These calculated values have been blurred a little, so none is exact.

For WSi₂(001) with a TaAs₂(20-1) overlayer, the approximate r2SCAN+rVV10 work per unit area to separate the interface into two free surfaces is 2.4 J m⁻².
The predicted work per unit area to separate the interface into two free surfaces for P6/mmm YSi2(11-20) on F-43m AlAs(110) (remark: this method failed a lab check: work of separation), using approximate r2SCAN+rVV10, is about 1.09 J m⁻².
Next is Aea2 Si2CN4(100) on F-43m CdTe(100), where approximate r2SCAN+rVV10 puts the work per unit area to separate the interface into two free surfaces at 0.29 J m⁻².
What does approximate r2SCAN+rVV10 give for the work per unit area to separate the interface into two free surfaces of ZnGa₂O₄(110) with a KMgH₃(110) overlayer? about 2.0 J m⁻².
Approximate r2SCAN+rVV10 work per unit area to separate the interface into two free surfaces for I4/mmm CaO2(001) on F-43m CdS(110): 0.45 J m⁻².
Modelling Fm-3m K2Pt(111) on P4/nmm SnO(001) with approximate r2SCAN+rVV10, one finds that the work per unit area to separate the interface into two free surfaces is 0.07 J m⁻².
Note on CoSi₂(111) with a Cu₃Ge(001) overlayer: work per unit area to separate the interface into two free surfaces with approximate r2SCAN+rVV10 is 2.2 J m⁻².
Approximate r2SCAN+rVV10 | the interface between TiN(001) and Hf-ended orthorhombic perovskite-structured SrHfO₃(101) (remark: this method failed a lab check: a work of adhesion's change between two substrates) | reversible work per unit area to separate the interface into two free surfaces | about 2.60 J m⁻²
With exchange and correlation described by approximate r2SCAN+rVV10, the reversible work per unit area to separate the interface into two free surfaces for the interface between Na(110) and TaN-ended ε-Fe2N-structured Ta₂N(−12−11) is about 1.14 J m⁻².
